# Neural-network predictions for possibly hypothetical materials

Crystal; Symmetry; Case; Method; Result
BiPtO4(101) surface; P2/m; -; ML-RPBE; DFT-RPBE CO adsorption energy -0.87 eV
Ni3AsTe4; I-42m; -; ML-HSE06+D3; predicted Eg 0.00 eV
ordered Zr0.5Ti0.5O2; I4_1/a; migration of the Ti vacancy, ion charge: 2, path: the easiest; ML-HSE06 on a learned potential's paths; migration energy ΔEm 2.27 eV
La6O7Se2(101) surface; P2/m; -; ML-DFT (r2SCAN); E_surf 0.66 J m-2